These calculated values have been blurred a little, so none is exact

approximate HSE06 run on α-quartz SiO2, C_O-K_i complex (remark: C_O–K_i(+2) may not be converged) finished: transition level below conduction band (+2/+1) = 5.77 eV
approximate HSE06 run on A-type La2O3, complex of a F_O substitution and the La vacancy (remark: the host may rearrange around F_O–v_La(0); F_O–v_La can rearrange into a lower defect) finished: charge transition level (0/-2) below the conduction band minimum = 4.16 eV
approximate HSE06 run on Hf0.5Zr0.5O2 in hafnia's polar orthorhombic form, with Hf and Zr in alternate (001) planes, single F atom replacing O paired with one C atom in place of a host O atom at nearest-neighbour distance finished: transition level below conduction band (+3/+1) = 1.96 eV
approximate HSE06 run on wurtzite GaN, Al_Ga-P_N complex finished: distance of the +1/0 level below the conduction band = 3.01 eV
approximate HSE06 run on ZrSiO4 (I41/amd), one La atom in place of a host Zr atom adjacent to Al on the Si sublattice finished: CBM-referenced depth of ε(-1/-2) = 5.39 eV
approximate HSE06 run on α-Al2O3, first-neighbour pair formed by the Ge_Al substitutional defect and one Hf atom in place of a host Al atom (remark: some electrons of Ge_Al–Hf_Al(-4) may be the host's own; Ge_Al–Hf_Al(-4) may not be converged; the host may rearrange around Ge_Al–Hf_Al(-4)) finished: -2/-4 transition level relative to the CBM (downward) = -0.02 eV